ML-r2SCAN+rVV10 predicts that the (011) surface of CrN2 (Pmmn) has a work function of 5.09 eV.
ML-r2SCAN predicts that the (001) surface of Mg2GaSnN (P21/m) has a work function of 3.75 eV.
ML-r2SCAN gives the (120) facet of Hf₃Sb (P4₂/n) a work function of 3.72 eV.
ML-r2SCAN+rVV10 predicts that the (101̄) facet of Gd₃Te₂Se₂ (C2/m) has a work function of 3.61 eV.
ML-r2SCAN gives the (001) facet of Ru₃Al₄Sc₅Se₂ (P2₁2₁2₁) a work function of 3.56 eV.
ML-r2SCAN gives the (213̄1) facet of Al₃Au₂Sr (P6/mmm) a work function of 3.82 eV.
ML-r2SCAN predicts that the (112) facet of PtFe₄TiSe₂ (P4/mmm) has a work function of 4.36 eV.
ML-r2SCAN gives the (100) surface of SrMgZn2 (Pnma) a work function of 2.94 eV.
ML-r2SCAN gives the (012) facet of Al₁₁Tc₄ (P1̄) a work function of 4.31 eV.
ML-r2SCAN gives the (510) surface of Hf3Ag (P42/n) a work function of 3.90 eV.
ML-r2SCAN predicts that the (112) facet of NiCo₉Cr₂ (P4/mmm) has a work function of 4.87 eV.
ML-r2SCAN+rVV10 predicts that the (010) facet of Sc₃As₂Se (Immm) has a work function of 3.43 eV.
ML-r2SCAN gives the (110) facet of Ga₈Pt₃Mg₃ (Immm) a work function of 4.04 eV.
ML-PBEsol predicts that the (001) facet of Cu₄NiBa₅ (Cmcm) has a work function of 2.40 eV.
ML-r2SCAN predicts that the (100) facet of Ni₃Fe₂ (C2/m) has a work function of 4.55 eV.
ML-r2SCAN gives the (101̄1) facet of Be₄Cu₆ThZr (P6/mmm) a work function of 3.91 eV.